Predictions of a model fitted to DFT:

[ML-r²SCAN+rVV10] a-Sb49Se51 (remark: a learned potential made the glass): tensile modulus = 21 GPa
[ML-r²SCAN+rVV10] a-P13As11Ag5Se71 (remark: a learned potential made the glass): tensile modulus = 17 GPa